Task: estimate the ML-r2SCAN+U result for ScOsO4 (P2/c).
Answer: predicted direct band gap deformation potential ∂E$_g$,dir/∂ln V 0.84 eV

Q: What does ML-r2SCAN meta-GGA give for monoclinic Na$_6$Gd(BO$_3$)$_3$ (Pc)?
A: The predicted direct band gap deformation potential ∂E$_g$,dir/∂ln V is -4.90 eV.

Task: estimate the ML-r2SCAN meta-GGA result for orthorhombic Lu$_2$TeO$_2$ (Pmmn).
Answer: predicted direct band gap deformation potential ∂E$_g$,dir/∂ln V -0.70 eV

Task: estimate the ML-r2SCAN meta-GGA result for orthorhombic calcium orthostannate (Pbam).
Answer: predicted direct band gap deformation potential ∂E$_g$,dir/∂ln V -5.66 eV

Task: estimate the ML-r2SCAN meta-GGA result for orthorhombic LaSiN$_2$H (Pca2$_1$).
Answer: predicted direct band gap deformation potential ∂E$_g$,dir/∂ln V 0.14 eV

Task: estimate the ML-r2SCAN meta-GGA result for orthorhombic Mn$_2$TaN$_3$ (Cmc2$_1$).
Answer: predicted direct band gap deformation potential ∂E$_g$,dir/∂ln V 2.66 eV

Q: What does ML-r2SCAN+rVV10 give for tetragonal tungsten oxytetrachloride (P-4)?
A: The predicted direct band gap deformation potential ∂E$_g$,dir/∂ln V is 0.91 eV.

Q: What does ML-r2SCAN+U give for orthorhombic YAsO$_3$ (Imma)?
A: The predicted direct band gap deformation potential ∂E$_g$,dir/∂ln V is 0.33 eV.

Task: estimate the ML-r2SCAN meta-GGA result for orthorhombic AuYO$_3$ (Cmmm).
Answer: predicted direct band gap deformation potential ∂E$_g$,dir/∂ln V -1.43 eV

Task: estimate the ML-r2SCAN meta-GGA result for monoclinic NbVIr$_2$Sn$_2$ (Pm).
Answer: predicted direct band gap deformation potential ∂E$_g$,dir/∂ln V 0.16 eV

Task: estimate the ML-r2SCAN+rVV10 result for monoclinic C$_{14}$H$_{16}$O$_2$ (P2$_1$/c).
Answer: predicted direct band gap deformation potential ∂E$_g$,dir/∂ln V 1.12 eV

Q: What does ML-r2SCAN meta-GGA give for orthorhombic Li$_4$Cd$_2$SiGeO$_8$ (Pmn2$_1$)?
A: The predicted direct band gap deformation potential ∂E$_g$,dir/∂ln V is -2.69 eV.

Q: What does ML-r2SCAN meta-GGA give for SbNb2O7F (P-1)?
A: The predicted direct band gap deformation potential ∂E$_g$,dir/∂ln V is -4.90 eV.

Task: estimate the ML-r2SCAN+U result for triclinic CoTi$_3$Sn$_2$(PO$_4$)$_6$ (P1).
Answer: predicted direct band gap deformation potential ∂E$_g$,dir/∂ln V 0.00 eV

Q: What does ML-r2SCAN+rVV10 give for orthorhombic Ba$_2$HgO$_3$ (Pnma)?
A: The predicted direct band gap deformation potential ∂E$_g$,dir/∂ln V is -1.75 eV.

Q: What does ML-r2SCAN+rVV10 give for triclinic C$_4$H$_{12}$F$_2$Ga$_2$N$_2$O$_8$P$_2$ (P-1)?
A: The predicted direct band gap deformation potential ∂E$_g$,dir/∂ln V is -4.72 eV.